Values estimated by a neural network for real and hypothetical materials (not simulated directly)

We ran ML-r²SCAN+rVV10 on manganese(II) iodate (space group P21/m, #11) and found that its K_0 is 40.1 GPa.
We ran ML-r2SCAN on Nb3AlRu3O10 (space group P63/mmc, #194) and found that its K_0 is 242 GPa.
We ran ML-r2SCAN on Zr7CoSb3Ir (space group I41/amd, #141) and found that its K_0 is 122 GPa.
When Mg2ScNbO6 (space group R3, #146) is calculated with ML-r2SCAN, the K_0 is 167 GPa.